{"compound": "K₃AlSb₂", "space_group": "P2₁/c, #14", "method": "ML-HSE06 hybrid DFT", "predicted band gap [eV]": 1.52}
{"compound": "BaBi6Ta4O20", "space_group": "P-1", "system": "(001) surface", "method": "ML-r2SCAN meta-GGA", "surface energy [J/m2]": 0.71}
{"compound": "Mg3Pt2Al2", "space_group": "C2/m", "system": "(100) surface", "method": "ML-r2SCAN meta-GGA", "surface energy [J/m2]": 1.06}
{"compound": "NpRh₂", "space_group": "Fd-3m, #227", "method": "ML-r²SCAN, quasi-harmonic to first order", "mean linear thermal expansion at 300 K by r2SCAN [10⁻⁶/K]": 10.1}
{"compound": "Zn₁₂ZrGe₅O₂₄", "space_group": "P1, #1", "method": "ML-r2SCAN meta-GGA", "hole mass [m_e]": 5.3}
{"compound": "K₂SrCd₂S₄", "space_group": "C2/m, #12", "method": "ML-HSE06 hybrid DFT", "predicted band gap [eV]": 2.80}
{"compound": "Ba₃As₂Se₆S₂", "space_group": "Pmc2₁, #26", "system": "native barium interstitial, growth conditions most conducive to defect formation", "method": "ML-r²SCAN+rVV10 with HSE06 band edges", "remark": "further charges may be stable", "formation energy with Fermi level in mid gap [eV]": 2.91}
{"compound": "In0.0625Al0.6875Ga0.25As0.75Sb0.25/Cd0.375Mg0.625S0.3125Se0.6875 on InP(001)", "method": "ML-HSE06 + spin-orbit coupling", "remark": "this method failed a lab check", "electron barrier from the first layer into the second [eV]": -0.46}
{"compound": "KH₂Cl₃", "space_group": "C2/c, #15", "method": "ML-r²SCANh", "remark": "without LO-TO splitting", "top optical phonon [cm-1]": 1780}
{"compound": "a-Si₀.₆Hf₀.₄O₂/InP insulator-semiconductor interface", "method": "ML-r²SCAN with hybrid band edges", "remark": "a learned potential made the glass; this method failed a lab check", "electron barrier [eV]": 3.72}
{"compound": "AgCoGeS₃", "space_group": "P2₁2₁2₁, #19", "system": "native germanium interstitial, growth conditions most conducive to defect formation", "method": "ML-r²SCAN with HSE06 band edges", "remark": "further charges may be stable", "formation energy with Fermi level in mid gap [eV]": 2.41}
{"compound": "amorphous Al0.5B0.5O0.33N0.78 on GaN", "method": "ML-r²SCAN with hybrid band edges", "remark": "a learned potential made the glass; this method failed a lab check", "electron barrier [eV]": 2.46}